These calculated values have been blurred a little, so none is exact.

Modelling Cl_C-H_i in 4H-SiC with approximate DFT-r2SCAN, one finds that the binding energy (positive if they attract) (Cl_C(+1) + H_i(-1) → Cl_C–H_i(0)) is 1.82 eV.
Next is Sb_As at the Al0.5Ga0.5As/GaAs(001) interface (1.56×10¹⁴ atoms/cm²), where approximate DFT-r2SCAN puts the segregation energy (from the interior of Al0.5Ga0.5As) at about -0.17 eV.
What does approximate PBE0 give for the binding energy (positive if they attract) (F_O(+1) + v_O(+2) → F_O–v_O(+3)) of F_O-V_O in rutile GeO2? -0.93 eV.
The predicted segregation energy from the bulk for Sb for Ge in plane 4 (site 3, with 1 Ge and 3 Si as neighbours) at a contact of amorphous Ti0.50(Si,Ge)0.50 on Si0.5Ge0.5, sample 4, using approximate r2SCAN (VASP, relaxed, force limit: 0.01, spin orbit: False), is -0.28 eV.
Density functional theory with approximate DFT-HSE06 puts the transition level above valence band (+1/0) for W on In's site next to interstitial O in InGaZnO4 (P2/m, an ordered alloy) (remark: the host may rearrange around W_In–O_i(0)) at 2.9 eV.
With the approximate DFT-r2SCAN functional, the energy relative to the main interface site (in place of Ga, in the third atomic layer of GaAs) for beryllium sitting on aluminum or gallium sites where the Al0.25Ga0.75As layer meets the underlying GaAs(001) (1.56×10¹⁴ atoms/cm²) works out to about 0.00 eV.
Q: What is the approximate r2SCAN+rVV10 with HSE06 band edges hole barrier from the lower sheet into the upper for a Mo0.75W0.25Te2/PbI2 van der Waals heterostructure (remark: this method failed a lab check: barrier for holes)? A: about -1.64 eV.
The solute-vacancy binding energy (positive if they attract) for Al migration by the vacancy mechanism in Ti (P63/mmc, hcp, on Ti's site, paired with a vacancy of Ti), according to approximate DFT-r2SCAN, is about 0.1 eV.
